ML-r²SCAN+rVV10 with HSE06 band edges predicts that antifluorite Mg2Si (111) contacted by fcc Th (100) (remark: this method failed a lab check) has an n-type Schottky barrier of -0.1 eV.